{"formula": "K2Ga2Te3", "sg": "Fmm2", "xc": "ML-r2SCAN+rVV10", "estimated direct gap Eg^dir [eV]": 1.60}
{"formula": "rhombohedral VK₃Te₃S", "sg": "R3c, rhombohedral", "xc": "ML-HSE06", "estimated direct gap Eg^dir [eV]": 1.42}
{"formula": "triclinic Nd₂Ge₂O₇", "sg": "P1̄, triclinic", "xc": "ML-HSE06", "remark": "4f levels left out", "estimated direct gap Eg^dir [eV]": 5.54}
{"formula": "monoclinic EuMg₇Si₄O₁₆", "sg": "Cc, monoclinic", "xc": "ML-HSE06", "estimated direct gap Eg^dir [eV]": 2.27}
{"formula": "monoclinic Sn₂Bi₂Ir₂S₉ (tin bismuth iridium sulfide)", "sg": "C2, monoclinic", "xc": "ML-HSE06", "estimated direct gap Eg^dir [eV]": 1.38}
{"formula": "monoclinic CsGeAtCl₂", "sg": "P2₁/m, monoclinic", "xc": "ML-HSE06", "estimated direct gap Eg^dir [eV]": 2.54}
{"formula": "SrLaAuS3", "sg": "P21/m", "xc": "ML-r2SCAN+rVV10", "estimated direct gap Eg^dir [eV]": 0.42}
{"formula": "ZrSnTe3", "sg": "Pnma", "xc": "ML-r2SCAN+D4", "estimated direct gap Eg^dir [eV]": 0.43}
{"formula": "triclinic C₄H₁₀Cl₃S₂O₂U", "sg": "P1̄, triclinic", "xc": "ML-r2SCAN+rVV10", "estimated direct gap Eg^dir [eV]": 1.33}
{"formula": "tetragonal Pb₄AgO₄F", "sg": "P4/n, tetragonal", "xc": "ML-r2SCAN+rVV10", "estimated direct gap Eg^dir [eV]": 2.62}
{"formula": "monoclinic BiO₂H₂Br", "sg": "P2₁/m, monoclinic", "xc": "ML-HSE06", "estimated direct gap Eg^dir [eV]": 4.31}
{"formula": "rhombohedral Rb₂Li₂HfSe₄ (rubidium lithium hafnium selenide)", "sg": "R3, rhombohedral", "xc": "ML-HSE06", "estimated direct gap Eg^dir [eV]": 3.57}